Calculated results with some random noise added

bixbyite diindium trioxide, pair made of Si at the In position and F at an interstitial site
functional: approximate HSE
remark: the host may rearrange around Si_In–F_i(+1); Si_In–F_i(0) is lower with its parts further apart; Si_In–F_i can rearrange into a lower defect
donor level (1+/0) below E_c: 0.92 eV

m-zirconium(IV) oxide, La at the Zr position
functional: approximate HSE
remark: the host may rearrange around La_Zr(+1); the host may rearrange around La_Zr(+2)
double donor level (2+/1+) below E_c: 4.43 eV

α-aluminum(III) oxide, pair made of N at the O position and an Al monovacancy
functional: approximate HSE
remark: N_O–v_Al can rearrange into a lower defect
transition level (1-/3-) below E_c: 4.92 eV

wurtzite GaN in P63mc, Mg on Ga's site next to Mn on Ga's site
functional: approximate HSE
double acceptor level (1-/2-) below E_c: 0.73 eV